Learned estimates of DFT results for real and hypothetical materials (not simulated directly)

We ran ML-r2SCAN meta-GGA on the Va$_{\mathrm{O}}$[0] defect in orthorhombic Cu$_{3}$SiO$_{3}$ in Pmc2$_{1}$ and found that its M$_{tot}$(with vacancy) − M$_{tot}$(pristine) is 0.003 μ_B. We ran ML-r2SCAN meta-GGA on the Va$_{\mathrm{N}}$[0] defect in hexagonal TaWN$_{2}$ in P$\bar{6}$m2 and found that its M$_{tot}$(with vacancy) − M$_{tot}$(pristine) is -0.002 μ_B. When the Va$_{\mathrm{O}}$[0] defect in orthorhombic RbNaTa$_{2}$Te$_{2}$O$_{12}$ in C222$_{1}$ is calculated with ML-HSE06 hybrid DFT, the M$_{tot}$(with vacancy) − M$_{tot}$(pristine) is 0.000 μ_B. When a neutral Ni vacancy in La2NiSn4 in Amm2 is calculated with ML-r2SCAN meta-GGA, the M$_{tot}$(with vacancy) − M$_{tot}$(pristine) is 0.001 μ_B. When a neutral Ti vacancy in ZrTi3N3 in Cm is calculated with ML-r2SCAN meta-GGA, the M$_{tot}$(with vacancy) − M$_{tot}$(pristine) is 0.006 μ_B. We ran ML-r2SCAN meta-GGA on the Va$_{\mathrm{Mn}}$[0] defect in orthorhombic AlMn$_{2}$Pd$_{5}$ in Cmmm and found that its M$_{tot}$(with vacancy) − M$_{tot}$(pristine) is 0.989 μ_B. When the Va$_{\mathrm{P}}$[0] defect in monoclinic LuSc$_{2}$P$_{3}$ in C2/m is calculated with ML-r2SCAN meta-GGA, the M$_{tot}$(with vacancy) − M$_{tot}$(pristine) is 0.006 μ_B. When a neutral O vacancy in CuReO4 in Pnma is calculated with ML-r2SCAN meta-GGA, the M$_{tot}$(with vacancy) − M$_{tot}$(pristine) is 0.001 μ_B.